At the ML-r2SCAN+rVV10 level, monoclinic Li2Cd2Au2S5 (C2/m, #12) shows an isotopically pure average lattice thermal conductivity at 300 K (r2SCAN, BTE) of 1.72 W/(m K).
At the ML-r2SCAN level, tetragonal Mg4Be2Ga3Cu3S12 (I-42m, #121) (at 300 kelvin) shows a lattice thermal conductivity without isotope scattering of 6.3 W/(m K).
According to ML-r2SCAN, tetragonal ordered BeSn0.5Si0.5P2 (I-4, #82) (at 300 kelvin) has a lattice thermal conductivity without isotope scattering of 48 W/(m K).
According to ML-r2SCAN+rVV10, tetragonal Tl2PdSiSe4 (I-42m, #121) (temperature: 300) has an isotopically pure average lattice thermal conductivity at 300 K (r2SCAN, BTE) of 0.45 W/(m K).